{"formula": "Ir₈Hf₃MgCa₄", "sg": "R-3m, No. 166", "xc": "ML-r2SCAN", "spin-orbit-corrected cohesive energy E_coh [eV atom⁻¹]": 5.69}